Surrogate-model predictions

| formula | theory | remark | result |
|---|---|---|---|
| P4<sub>1</sub>2<sub>1</sub>2 Ti<sub>5</sub>Si<sub>4</sub> (100)/P4<sub>2</sub>/mnm CoGa<sub>3</sub> (100) junction | ML-r2SCAN+rVV10 | - | interface separation energy 3.43 J/m^2 |
| Fm-3m DyH<sub>2</sub> (111)/6H SiC (0001)B junction | ML-r2SCAN+rVV10 | this method failed a lab check: work of separation | interface separation energy 3.32 J/m^2 |
| Fm-3m Co2MnSi(110) on I4/mmm TiAl3(001) | ML-r2SCAN+rVV10 | - | interface separation energy 4.08 J/m^2 |
| I4/mcm CuAl2(101) on P-3m1 Ho2O2Se(01-11) | ML-r2SCAN+rVV10 | this method failed a lab check: work of separation | interface separation energy 1.23 J/m^2 |
| P6<sub>3</sub>/mmc Pt<sub>2</sub>Si<sub>3</sub> (0001)/F-43m AlAs (110) junction | ML-r2SCAN+rVV10 | this method failed a lab check: work of separation | interface separation energy 1.26 J/m^2 |
| Pnnm Zr<sub>2</sub>Se (100)/I4/mmm VNi<sub>3</sub> (101) junction | ML-r2SCAN+rVV10 | - | interface separation energy 3.29 J/m^2 |
| P6<sub>3</sub>/mmc Ti<sub>2</sub>GaN (0001)/P6<sub>3</sub>/mmc Mg (0001) junction | ML-r2SCAN+rVV10 | - | interface separation energy 2.74 J/m^2 |
| Fm-3m HfO<sub>2</sub> (110)/Fm-3m PbSe (110) junction | ML-r2SCAN+rVV10 | - | interface separation energy 0.77 J/m^2 |
| P4/nmm LaSF (001)/C2/m ZnV<sub>2</sub>O<sub>6</sub> (10-1) junction | ML-r2SCAN+rVV10 | - | interface separation energy 0.36 J/m^2 |
| Pm-3m TiRu (111)/Pmn2<sub>1</sub> Cu<sub>2</sub>CdSiS<sub>4</sub> (010) junction | ML-r2SCAN+rVV10 | this method failed a lab check: work of separation | interface separation energy 2.32 J/m^2 |
| Im-3m Nb (100)/I4/m Nb<sub>5</sub>Te<sub>4</sub> (110) junction | ML-r2SCAN+rVV10 | - | interface separation energy 2.1 J/m^2 |
| Pnnm CrB<sub>4</sub> (101)/I4/mcm Cr<sub>5</sub>B<sub>3</sub> (001) junction | ML-r2SCAN+rVV10 | - | interface separation energy 5.91 J/m^2 |
| Imm2 Cu<sub>2</sub>SnTe<sub>3</sub> (101)/P6<sub>3</sub>/mmc Zr<sub>2</sub>InN (0001) junction | ML-r2SCAN+rVV10 | - | interface separation energy 2.66 J/m^2 |
| Immm V3B4(001) on Fm-3m CrN(100) | ML-r2SCAN+rVV10 | this method failed a lab check: work of separation | interface separation energy 4.42 J/m^2 |
| I4/mcm CoSn<sub>2</sub> (101)/R-3m As (0001) junction | ML-r2SCAN+rVV10 | - | interface separation energy 0.72 J/m^2 |
| I4/m Ta<sub>4</sub>N<sub>5</sub> (001)/Fd-3m Gd<sub>2</sub>Ti<sub>2</sub>O<sub>7</sub> (100) junction | ML-r2SCAN+rVV10 | this method failed a lab check: work of separation | interface separation energy 2.04 J/m^2 |
| Ru (0001)/B-terminated CuAl2-type Ta<sub>2</sub>B (001) | ML-r2SCAN+rVV10 | this method has passed no lab check, and failed one on pairs that react | work of interfacial separation per unit area 5.47 J/m^2 |
| Fm-3m Ag (111)/P-42<sub>1</sub>c Pd<sub>4</sub>Se (110) junction | ML-r2SCAN+rVV10 | - | interface separation energy 2.66 J/m^2 |
| Pm-3m PaIr<sub>3</sub> (111)/Fm-3m TiC (100) junction | ML-r2SCAN+rVV10 | - | interface separation energy 2.83 J/m^2 |
| I4/mmm Gd<sub>2</sub>BiO<sub>2</sub> (001)/P-3m1 Sm<sub>2</sub>O<sub>2</sub>S (0001) junction | ML-r2SCAN+rVV10 | this method failed a lab check: work of separation | interface separation energy 1.75 J/m^2 |
| I4/mmm Ba<sub>2</sub>HfS<sub>4</sub> (001)/Fm-3m BaTe (100) junction | ML-r2SCAN+rVV10 | - | interface separation energy 0.89 J/m^2 |
| P4/mmm FePd (101)/P6<sub>3</sub>mc GaN (10-10) junction | ML-r2SCAN+rVV10 | this method failed a lab check: work of separation | interface separation energy 2.18 J/m^2 |
| Al(111) on Ta-ended TaN(10−12) (tungsten carbide structure) | ML-r2SCAN+rVV10 | this method has passed no lab check, and failed one on pairs that react | work of interfacial separation per unit area 3.34 J/m^2 |
| Fd-3m MgCu<sub>2</sub> (110)/Pm-3m TiRu (110) junction | ML-r2SCAN+rVV10 | - | interface separation energy 3.49 J/m^2 |
| Immm RbO (011)/R-3m Cs<sub>2</sub>O (0001) junction | ML-r2SCAN+rVV10 | - | interface separation energy 0.14 J/m^2 |
| Fm-3m Al (100)/Fm-3m Cs<sub>2</sub>PbCl<sub>6</sub> (100) junction | ML-r2SCAN+rVV10 | this method failed a lab check: work of separation | interface separation energy 0.29 J/m^2 |
| Tl (0001)/B-type pentoxide-type Ta<sub>2</sub>O<sub>5</sub> (100) | ML-r2SCAN+rVV10 | this method failed a lab check: a work of adhesion's change between two substrates | work of interfacial separation per unit area 0.51 J/m^2 |
| Pnnm NiSb2(010) on I4/mcm Cr5B3(001) | ML-r2SCAN+rVV10 | - | interface separation energy 3.33 J/m^2 |
| P6/mmm SrAg<sub>5</sub> (0001)/R-3m Bi<sub>3</sub>Se<sub>4</sub> (0001) junction | ML-r2SCAN+rVV10 | - | interface separation energy 1.12 J/m^2 |
| Cu (001)/SnO2-terminated cubic perovskite-type BaSnO<sub>3</sub> (001) | ML-r2SCAN+rVV10 | this method failed a lab check: a work of adhesion's change between two substrates | work of interfacial separation per unit area 1.66 J/m^2 |
| Fm-3m CaSe(100) on F-43m BeTe(110) | ML-r2SCAN+rVV10 | - | interface separation energy 0.23 J/m^2 |
| F-43m AlAs (110)/Pnma CaTiO<sub>3</sub> (001) junction | ML-r2SCAN+rVV10 | - | interface separation energy 1.66 J/m^2 |